Properties predicted by machine learning for real and hypothetical materials (not first-principles results)

Within ML-r²SCAN, Ta2Ru3Fe3 in Pmmm, No. 47 is found to have a speed of sound (longitudinal) of 5.45 km/s. Within ML-r²SCAN, V6W5Mn in Immm, No. 71 is found to have a speed of sound (longitudinal) of 5.19 km/s. ordered Ce2Ge0.5Si0.5S in I-4m2, No. 119 was studied in ML-r²SCAN, where its speed of sound (longitudinal) equals 4.57 km/s. Y3Ni2Zn in P4/mmm, No. 123 was studied in ML-r²SCAN, where its speed of sound (longitudinal) equals 4.53 km/s. Within ML-r²SCAN+rVV10, CaZnCl4 in I41/a is found to have a speed of sound (longitudinal) of 4.49 km/s. Within ML-r²SCAN, MgAl5Ni2Pt4O2 in P-3m1, No. 164 is found to have a speed of sound (longitudinal) of 4.98 km/s. Within ML-r²SCAN, Ba3BiO in Pm-3m, No. 221 is found to have a speed of sound (longitudinal) of 3.32 km/s. Hf4AsBi4 in C2/m, No. 12 was studied in ML-r²SCAN+rVV10, where its speed of sound (longitudinal) equals 3.13 km/s. Ba2AsGaTe6 in Fm-3m, No. 225 was studied in ML-r²SCAN, where its speed of sound (longitudinal) equals 3.35 km/s. Within ML-r²SCAN, Cu3Ni3Te8 in Pmmm, No. 47 is found to have a speed of sound (longitudinal) of 3.73 km/s. Within ML-r²SCAN, In4GaAl in Cmmm is found to have a speed of sound (longitudinal) of 3.01 km/s. Within ML-r²SCAN, ZrRuPb in P-62m, No. 189 is found to have a speed of sound (longitudinal) of 4.40 km/s. Within ML-r²SCAN, V2MnCo3Zn2 in Pn-3m is found to have a speed of sound (longitudinal) of 5.90 km/s. Within ML-r²SCAN, Hf2Mn3Co in R-3m, No. 166 is found to have a speed of sound (longitudinal) of 4.69 km/s. MgTa2Cr5Pd3Rh in P312 was studied in ML-r²SCAN, where its speed of sound (longitudinal) equals 4.99 km/s. PdNiGa4 in C2/m was studied in ML-r²SCAN, where its speed of sound (longitudinal) equals 4.58 km/s.